Please note that all values here are machine-learned estimates of the indicated method's results, not actual calculations or measurements. Some random noise has been added.

For the Ga-on-Ge substitution adjacent to the Na_i defect in SiGe (F-43m) (remark: all defects neutral), we find the ML-HSE06 binding energy to be 1.69 eV.
With exchange and correlation described by ML-HSE06, the pair binding energy for a single N atom replacing Si and one Ag atom in an interstitial position on neighbouring sites in SiGe, ordered as zinc blende (the real alloy is random) (remark: all defects neutral) is 1.2 eV.
In ML-HSE06, the pairwise binding energy associated with the nearest-neighbour configuration of Pt at an interstitial site and N substituting for Ge in SiGe (remark: all defects neutral) is about 2.1 eV.
The ML-HSE06 functional places the neutral-pair binding energy for the nearest-neighbour configuration of one Co atom in place of a host Ge atom and Pt on the Ge sublattice in SiGe, ordered as zinc blende (the real alloy is random) at about 0.5 eV.
ML-HSE06 predicts the defect-pair binding energy for the nearest-neighbour pair of substitutional O on the Si site and one W atom in place of a host Ge atom in SiGe (F-43m) (remark: all defects neutral) to be 2.8 eV.
The cumulative binding energy obtained with ML-HSE06 for a cluster of two Se and two B substituted next to a vacancy in Ge (Fd-3m) (remark: all defects neutral) is 4.6 eV.
For a vacancy with three P on neighbouring lattice sites in germanium after capturing one vanadium atom in an interstitial position, we find the ML-HSE06 trap binding energy (last interstitial only, all species neutral, positive if trapped) to be 3.8 eV.
At the ML-HSE06 level, the pair binding energy (energy of the isolated neutral defects minus that of the neutral pair) for one Cl atom in an interstitial position paired with Ge substituting for Si at nearest-neighbour distance in Si (Fd-3m) is 0.0 eV.
